# Neural-network predictions for real and hypothetical materials

formula  symmetry  functional  estimated onset above band gap [eV]
TiCu8PH5Br3O5  P-1  ML-r²SCAN+rVV10 shifted to the HSE06 gap  0.12
rhombohedral F3Sc  R-3c  ML-r²SCAN shifted to the HSE06 gap  0.12
Ag14CoH10N6O4  Cc  ML-r²SCAN+rVV10 shifted to the HSE06 gap  0.22
Mg4OTe3  P-43m  ML-r²SCAN shifted to the HSE06 gap  0.37
C13H12BF2N3  P-1  ML-r²SCAN+rVV10 shifted to the HSE06 gap  0.04
Ca2Na2O12S2Sr3  Pm  ML-r²SCAN shifted to the HSE06 gap  0.87
Cs2TlTiBr6  P-1  ML-r²SCAN+U+rVV10 shifted to the HSE06 gap  0.28
BaF5Y  P4/mmm  ML-r²SCAN shifted to the HSE06 gap  0.40